Rough figures, taken from calculations and perturbed at random

approximate HSE06 gives the Zn_Ga-V_In pair in crystalline InGaZnO4, with Ga and Zn ordered in rows (remark: Zn_Ga–v_In(-4) can rearrange into a lower defect; Zn_Ga–v_In(-4) may not be converged; Zn_Ga–v_In can rearrange into a lower defect) a -3/-4 thermodynamic level (from VBM) of 1.74 eV.